Task: estimate the ML-DFT-r2SCAN result for a ScZn/a-HfSiO$_4$ gate stack (remark: a learned potential made the glass).
Answer: unrelaxed work of separation 2.58 J/m²

Q: What does ML-DFT-r2SCAN give for a crystalline Al$_3$Mo/a-ZrO$_2$ gate stack (remark: a learned potential made the glass)?
A: The unrelaxed work of separation is 2.09 J/m².